{"formula": "InSi₂Sb (312̄) surface", "sg": "Cc, no. 9", "xc": "ML-r2SCAN+rVV10", "ionization energy [eV]": 4.8}
{"formula": "RbAsSeO6", "sg": "Imma", "case": "(011) surface", "xc": "ML-DFT-r2SCAN", "ionization energy [eV]": 5.3}
{"formula": "Al₁₅BN₁₆ (0001) surface", "sg": "P3m1, no. 156", "xc": "ML-DFT-r2SCAN", "ionization energy [eV]": 5.8}
{"formula": "CuAl3TeS4", "sg": "P1", "case": "(10-2) surface", "xc": "ML-r2SCAN+rVV10", "ionization energy [eV]": 5.6}
{"formula": "GdTiO3", "sg": "Pnma", "case": "(001) surface", "xc": "ML-DFT-r2SCAN", "ionization energy [eV]": 3.0}
{"formula": "BaLiSb (101̄2) surface", "sg": "P6₃/mmc, no. 194", "xc": "ML-DFT-r2SCAN", "ionization energy [eV]": 3.5}
{"formula": "ScPSe₄ (001) surface", "sg": "P1̄, no. 2", "xc": "ML-r2SCAN+rVV10", "ionization energy [eV]": 6.2}
{"formula": "C₇H₂AgI₃O₂ (100) surface", "sg": "P2₁/c, no. 14", "xc": "ML-r2SCAN+rVV10", "ionization energy [eV]": 5.3}
{"formula": "BeB₄O₇ (010) surface", "sg": "Cmcm, no. 63", "xc": "ML-DFT-r2SCAN", "ionization energy [eV]": 7.9}
{"formula": "AgSr₃IO₇ (100) surface", "sg": "Cmcm, no. 63", "xc": "ML-DFT-r2SCAN", "ionization energy [eV]": 4.0}
{"formula": "Sb2GeO5", "sg": "P21/c", "case": "(100) surface", "xc": "ML-DFT-r2SCAN", "ionization energy [eV]": 6.2}
{"formula": "CdReS4", "sg": "P21212", "case": "(011) surface", "xc": "ML-r2SCAN+rVV10", "ionization energy [eV]": 5.4}
{"formula": "AlInMgS₄ (100) surface", "sg": "I4̄, no. 82", "xc": "ML-r2SCAN+rVV10", "ionization energy [eV]": 6.7}
{"formula": "BiLaO₃ (121) surface", "sg": "Pnma, no. 62", "xc": "ML-r2SCAN+rVV10", "ionization energy [eV]": 5.1}
{"formula": "MoOF₂ (111) surface", "sg": "Cmcm, no. 63", "xc": "ML-r2SCAN+U+rVV10", "ionization energy [eV]": 6.3}
{"formula": "Ga₂GeSe (010) surface", "sg": "Pna2₁, no. 33", "xc": "ML-DFT-r2SCAN", "ionization energy [eV]": 5.0}
{"formula": "InCo₂Nb₂Sb (100) surface", "sg": "Pm3̄m, no. 221", "xc": "ML-r2SCAN+rVV10", "ionization energy [eV]": 4.1}
{"formula": "CdHo2NiO5", "sg": "Immm", "case": "(013) surface", "xc": "ML-r2SCAN+U", "remark": "4f levels left out", "ionization energy [eV]": 5.2}
{"formula": "MoSrRa₂O₆ (0001) surface", "sg": "R3̄, no. 148", "xc": "ML-DFT-r2SCAN", "ionization energy [eV]": 3.3}
{"formula": "GaZn₃Ge₃S₄Br₇ (010) surface", "sg": "Cmc2₁, no. 36", "xc": "ML-r2SCAN+rVV10", "ionization energy [eV]": 6.4}
{"formula": "GaNb3N6", "sg": "Amm2", "case": "(113) surface", "xc": "ML-DFT-r2SCAN", "ionization energy [eV]": 5.7}
{"formula": "In₂Ge₂S₇ (010) surface", "sg": "Pmn2₁, no. 31", "xc": "ML-DFT-r2SCAN", "ionization energy [eV]": 6.8}
{"formula": "BaP₂N₄ (101̄3) surface", "sg": "P6₃22, no. 182", "xc": "ML-DFT-r2SCAN", "ionization energy [eV]": 4.4}
{"formula": "Y6NiSi2S14", "sg": "P3", "case": "(0001) surface", "xc": "ML-DFT-r2SCAN", "ionization energy [eV]": 5.8}
{"formula": "HgBe₆RbCs₅H₂₀ (112) surface", "sg": "I4/mcm, no. 140", "xc": "ML-DFT-r2SCAN", "ionization energy [eV]": 4.9}
{"formula": "Mg₂P₂O₇ (001) surface", "sg": "P4₂/ncm, no. 138", "xc": "ML-r2SCAN+rVV10", "ionization energy [eV]": 7.4}
{"formula": "Co₄Cu₂KSi₈O₂₄ (101̄) surface", "sg": "P2, no. 3", "xc": "ML-DFT-r2SCAN", "ionization energy [eV]": 5.8}
{"formula": "SbBSe₃ (101) surface", "sg": "P2₁/c, no. 14", "xc": "ML-DFT-r2SCAN", "ionization energy [eV]": 5.6}
{"formula": "TlSeCl", "sg": "Pmn21", "case": "(010) surface", "xc": "ML-r2SCAN+rVV10", "ionization energy [eV]": 5.8}
{"formula": "CdAgOF (111) surface", "sg": "Pmma, no. 51", "xc": "ML-DFT-r2SCAN", "ionization energy [eV]": 5.6}
{"formula": "C₈H₆CrO₄ (112̄) surface", "sg": "P1̄, no. 2", "xc": "ML-r2SCAN+rVV10", "ionization energy [eV]": 5.5}
{"formula": "Sr₄Sb₂O (001) surface", "sg": "I4/mmm, no. 139", "xc": "ML-r2SCAN+rVV10", "ionization energy [eV]": 3.5}